Learned estimates of DFT results for possibly hypothetical materials (not first-principles results):

Compound, Functional, Remark, Effective work function [eV]
crystalline Au₃Ta/amorphous ZrO₂, ML-r2SCAN meta-GGA, a learned potential made the glass; this method failed a lab check, 4.24
Ga₃Y/amorphous Al₂O₃, ML-r2SCAN meta-GGA, a learned potential made the glass; this method failed a lab check, 3.62
largely disordered SrW on amorphous HfO2, ML-r2SCAN meta-GGA, a learned potential made the glass; this method failed a lab check, 3.30
crystalline NbN/amorphous Al₂O₃, ML-r2SCAN meta-GGA, a learned potential made the glass; this method failed a lab check, 3.42
"crystalline Ru₃Tc/amorphous ZrO₂, with 2 O/nm² at the interface", ML-r2SCAN meta-GGA, a learned potential made the glass; this method failed a lab check, 4.54
Lu₃Au/amorphous HfO₂, ML-r2SCAN meta-GGA, a learned potential made the glass; this method failed a lab check, 3.29
"BaMn/amorphous Al₂O₃, with 4.5 O/nm² at the interface", ML-r2SCAN meta-GGA, a learned potential made the glass; this method failed a lab check, 3.13
crystalline Re3MoC4 on amorphous Al2O3 with 4.5 O/nm² between them, ML-r2SCAN meta-GGA, a learned potential made the glass; this method failed a lab check, 5.34